Surrogate-model predictions

Pm-3m YPt3(110) on Fm-3m RaF2(111) | estimated r²SCAN+rVV10 (remark: this method failed a lab check: work of separation) | work of separation per unit area 1.69 J m⁻²
B2 ErMg (110) deposited on cubic Rb<sub>2</sub>S (110) | estimated r²SCAN+rVV10 (remark: this method failed a lab check: work of separation) | work of separation per unit area 0.88 J m⁻²